## ZnB12C2 (Cm), at 300 K
ML-r2SCAN meta-GGA results
phonon thermal conductivity of the isotopically pure crystal: 29.9 W/mK

## LuInO3 (Pnma), at 300 kelvin
ML-r2SCAN+U results
phonon thermal conductivity of the isotopically pure crystal: 1.93 W/mK

## ordered BeSe0.875S0.125 (F-43m), temperature: 300
ML-r2SCAN meta-GGA results
isotopically pure average lattice thermal conductivity at room temperature (r2SCAN, BTE): 84 W/mK

## Sr3GaIrO6 (R-3c), at 300 kelvin
ML-r2SCAN meta-GGA results
phonon thermal conductivity of the isotopically pure crystal: 4.5 W/mK